The numbers that follow are not calculations or measurements: all are machine-learned estimates of what the specified method would give. Some random noise has been added.

The ML-predicted HSE06 value of the neutral complex binding energy for a single Pd interstitial and Be on the Ge sublattice side by side in GeO2 (P42/mnm) is about 5.7 eV.
Entry for CdTe (F-43m) containing the O_i defect and substitutional S on the Te site as nearest neighbours (remark: all defects neutral): ML-predicted HSE06 pairwise binding energy = 0.29 eV.
For a single W atom replacing Al immediately neighbouring the V_La defect in LaAlO3 (R-3c), ML-predicted HSE06 gives the binding energy (drop in energy from two distant neutral defects to one neutral pair) as 2.7 eV.
The predicted binding energy (cost of moving the two defects far apart, all species neutral) for the O_S substitutional defect with the Te-on-S substitution as its nearest neighbour in monolayer WS2, using ML-predicted HSE06, is about 0.7 eV.
Next is the nearest-neighbour configuration of a single Ti atom replacing Ga and substitutional Re on the Ga site in Ga2O3, where ML-predicted HSE06 puts the binding energy (energy released when two neutral defects form a neutral pair) at 0.33 eV.
The complex binding energy (sum of the two neutral formation energies minus that of the neutral pair) that ML-predicted HSE06 assigns to Ru on the Si sublattice as a nearest neighbour of Mg on the Si sublattice in 4H-SiC is 0.8 eV.
The ML-predicted HSE06 value of the defect-defect binding energy for wurtzite GaN with substitutional Be on the Ga site sitting right next to P on the Ga sublattice (remark: all defects neutral) is 3.8 eV.
Property: binding energy (neutral pair relative to its separate neutral parts, positive if bound); system: the 1NN complex of the Ru interstitial with a vacant Si site in 3C-SiC; ML-predicted HSE06 value: 9.25 eV.
Checked the ML-predicted HSE06 defect-defect binding energy for one Ag atom in an interstitial position and Ru occupying one Al site side by side in rhombohedral LaAlO3 (remark: all defects neutral) and got about 1.23 eV.
When Si on the Zn sublattice and the Fe-on-In substitution on neighbouring sites in crystalline InGaZnO4, with Ga and Zn ordered in rows (remark: all defects neutral) is treated with ML-predicted HSE06, the defect-defect binding energy is 0.7 eV.
The ML-predicted HSE06 number for the pair binding energy (neutral charge states, negative if unbound) of one Ga atom in place of a host Si atom and one Sc atom in an interstitial position in adjacent positions in the β-Si3N4 lattice is 5.1 eV.
We report the ML-predicted HSE06 neutral-state binding energy for Co at an interstitial site and the Si_Ga substitutional defect on neighbouring sites in GaP (F-43m) as 0.4 eV.
Evaluating the neutral-pair binding energy (positive when the pair is more stable than its separate neutral parts) for one Mo atom in an interstitial position and the Pt_Zn substitutional defect in adjacent positions in the ZnTe lattice with ML-predicted HSE06 gives 2.1 eV.
With the ML-predicted HSE06 functional, the defect-defect binding energy for a single Te vacancy paired with one Na atom in place of a host Zn atom at nearest-neighbour distance in ZnTe (F-43m) (remark: all defects neutral) works out to 2.5 eV.
